Ba3Sr5Au2O11 [F-43m] by ML-HSE06 => optical permittivity ε_opt 3.80
Cs4 Ge8 Nb3 O48 Te9 [P-1] by ML-r²SCAN => shear modulus of elasticity 42.8 GPa
amorphous silicon magnesium oxynitride (Si₀.₅₂Mg₀.₄₈O₁.₁₈₂N₀.₂₂₅) by ML-HSE06 (remark: a learned potential made the glass) => estimated Eg (with band tails) 4.44 eV
C10H10Li2O8S2 [P21/c] by ML-r²SCAN+rVV10 => effective mass of electrons 4.3 m_0
amorphous Mg₀.₅₁Sn₀.₃₄Ga₀.₁₅O₁.₄₂ by ML-r²SCAN+rVV10 (remark: a learned potential made the glass) => mass per unit volume 4.98 g/cc
Na3 O12 Ta4 Yb1 [Pm] by ML-r²SCAN => plasma frequency ωp 1.80 eV
Hf₃Ge₂(110) contact on MgO(100) by ML-r²SCAN+rVV10 with HSE06 band edges (remark: this method failed a lab check) => n-type barrier height 2.26 eV
Ca3 Cd1 Mn1 O5 [P4/nmm] by ML-r²SCAN => ΔEf -2.57 eV per atom
LuSbO$_{4}$ [#15], lutetium-on-antimony antisite defect by an ML model of the study of a defect (r²SCAN, against HSE06's band edges, with one trapped carrier's self-interaction removed) (remark: further charges may be stable) => formation energy of the defect with the Fermi level at mid-gap, under growth conditions that favour it 2.10 eV
La₅Si₃ on a c-BN(001) substrate by ML-r²SCAN with HSE06 band edges (remark: this method failed a lab check) => n-type barrier height 3.41 eV
ErSi on a N-terminated diamond(110) substrate by ML-r²SCAN => interface energy E_int 4.56 J/m^2
Au1 Co2 Sc5 [I4/mcm] by ML-r²SCAN => bulk modulus B 83 GPa
Pt2 Rh2 Ru1 [Immm] by ML-r²SCAN => bulk modulus B 292 GPa
Bi1 O3 Rb1 [Pm-3m] by ML-r²SCAN => shear modulus of elasticity 83 GPa
Al2 Ca1 P2 Te1 [R3m], migration of the Al interstitial, ion charge: 3, path: the easiest by ML-r²SCAN on a learned potential's paths => migration energy barrier 0.80 eV
W(110) on SrHfO3(001) (orthorhombic perovskite structure) by ML-r²SCAN+rVV10 with HSE06 band edges => n-type barrier height 1.54 eV
Ca2 F10 Mo2 O15 W3 Zn3 [P-1] by ML-r²SCAN+U and HSE06 => optical permittivity ε_opt 3.21
Ba1 Nb2 O6 [P2₁/c], (001) slab, from the bulk band edges by ML-r²SCAN => ionization potential 6.52 eV
Bi1 O4 Y1 [P2₁/c] by ML-B3LYP => optical permittivity ε_opt 4.77
RbC₂O₃N₂H₃ [P2₁/m] by ML-HSE06 => optical permittivity ε_opt 2.60
amorphous Hf₀.₆₄Ta₀.₁₇Si₀.₁₁Y₀.₀₈O₂.₀₄ by ML-r²SCAN+rVV10 (remark: a learned potential made the glass) => formation energy per atom -3.53 eV per atom
Ga1 Hf3 Mg6 Sb2 [Pmmm] by ML-r²SCAN => plasma frequency ωp 3.74 eV
ErHS [P4/nmm] by ML-r²SCAN => static relative permittivity 15.9
Lu2 Nb2 O7 [I4₁/a] by ML-HSE06, on the structure from r²SCAN+U => optical permittivity ε_opt 5.41
Hf₂Ga on a Ga₂AsSb(001) substrate by ML-r²SCAN => interface energy E_int 0.28 J/m^2
WN(0001)/Re(10-10) stack by ML-r²SCAN+rVV10 (remark: this method failed a lab check) => work of separation W_sep 6.47 J/m^2
amorphous As₀.₄₇S₀.₄₃Se₀.₁ by ML-HSE06 (remark: a learned potential made the glass) => estimated electronic gap not counting tail states 2.42 eV
Zr6Pd7Ga16 [Fm-3m] by ML-r²SCAN => estimated electronic band gap 0.00 eV
Ir(100) contact on InN(11-20), fit 4 by ML-r²SCAN+rVV10 with HSE06 band edges (remark: this method failed a lab check) => n-type barrier height -0.66 eV
Al2 Be3 P4 [C2/c], (110) slab by ML-r²SCAN => surface energy 0.76 J/m^2
CsZr2Sb3S6O6 [Pm] by ML-r²SCAN => ΔEf -1.68 eV per atom
CdMo7P16 [Pc] by ML-HSE06 => estimated electronic band gap 0.00 eV